Surrogate-model predictions

C2/c Ta6S(100) on P-6m2 MoP(10-11) | ML-r2SCAN+rVV10 | work of separation 3.68 J m⁻²
Pt3Ge (112) [I4/mcm]/SnO2 (100) [P42/mnm] interface | ML-r2SCAN+rVV10 (remark: this method failed a lab check: work of separation) | work of separation 1.31 J m⁻²
P-3m1 Ti2O(0001) on P63mc MoN(10-11) | ML-r2SCAN+rVV10 | work of separation 5.43 J m⁻²
I4/mcm CuAl2(101) on P63/mcm Hf5Si3(10-11) | ML-r2SCAN+rVV10 | work of separation 3.62 J m⁻²
SrCaSn (100) [Pnma]/B (01-12) [R-3m] interface | ML-r2SCAN+rVV10 | work of separation 2.06 J m⁻²
Ta2O5 (100) [C2/c]/Ba3As2O8 (0001) [R-3m] interface | ML-r2SCAN+rVV10 | work of separation 0.6 J m⁻²
Sr3Ti2O7 (001) [I4/mmm]/XeF2 (101) [I4/mmm] interface | ML-r2SCAN+rVV10 | work of separation 0.41 J m⁻²
MnIr (112) [P4/mmm]/VIr3 (100) [Pm-3m] interface | ML-r2SCAN+rVV10 | work of separation 5.14 J m⁻²
Pnma PdSi(011) on R-3m CaCN2(01-12) | ML-r2SCAN+rVV10 (remark: this method failed a lab check: work of separation) | work of separation 1.05 J m⁻²
CrB (010) [Cmcm]/As2S3 (010) [P21/c] interface | ML-r2SCAN+rVV10 (remark: this method failed a lab check: work of separation) | work of separation 2.71 J m⁻²
Hf3AlN (001) [Cmcm]/Ag3Sn (001) [Pmmn] interface | ML-r2SCAN+rVV10 | work of separation 2.33 J m⁻²
AuSn4 (010) [Ccce]/ZrRh3 (111) [Pm-3m] interface | ML-r2SCAN+rVV10 | work of separation 2.9 J m⁻²